Neural-network predictions for known or invented materials:

Calculations on a-Se0.39Sb0.28Ga0.2Ge0.13 with ML-r2SCAN+D3 (remark: a learned potential made the glass) yield a predicted Eg (without band tails) of 1.33 eV.
With ML-DFT (r2SCAN), we obtain for MgMo on amorphous ZrO2 with 4.5 O/nm² between them (remark: a learned potential made the glass) an unrelaxed W_sep of 3.28 J/m².
Calculations on triclinic C18H20Sb2Se2 (P-1) with ML-r2SCAN+rVV10 yield an effective mass of electrons of 1.89 mₑ.
Calculations on a-Y0.42Ge0.3Mg0.28O1.51 with ML-hybrid DFT (HSE06) (remark: a learned potential made the glass) yield a predicted Eg (with band tails) of 4.86 eV.
With ML-DFT (r2SCAN), we obtain for a (110)-oriented tetragonal Zn2TeS surface (I-42d) an E_vac − E_VBM of 5.81 eV.
With ML-r2SCAN+D3, we obtain for a-Se0.88Te0.12 (remark: a learned potential made the glass) a formation energy of 0.09 eV/atom.
With ML-r2SCAN+D3, we obtain for a-Si0.33S0.26Ga0.23Ge0.18 (remark: a learned potential made the glass) a predicted Eg (without band tails) of 1.64 eV.
Calculations on the monolayer PdS2/Ir(100) interface with ML-r2SCAN+rVV10 yield an unrelaxed work of adhesion of 2.69 J/m².
Calculations on monoclinic Np2CdRb3O9 (Pc) with ML-r2SCAN+U+rVV10 and HSE06 yield an optical dielectric constant of 3.84.
With ML-DFT (r2SCAN), we obtain for As and Zn on each other's sites in ScZn2As2 (I4/mmm) (charge: 0) a site-exchange energy for two neighboring atoms of 1.79 eV.
Calculations on orthorhombic Sn8Mn11 (Pnma) with ML-DFT (r2SCAN) yield a predicted band gap of 0.00 eV.
Calculations on orthorhombic HfNd2Te5 (Pnma) with ML-DFT (r2SCAN) (remark: without LO-TO splitting) yield a top zone-centre optical mode of 176 cm^-1.